Crystal & Symmetry & Method & Vacuum work function [eV] \\
\hline
ThHfO2(01-18) & #166 & ML-r2SCAN & 2.6 \\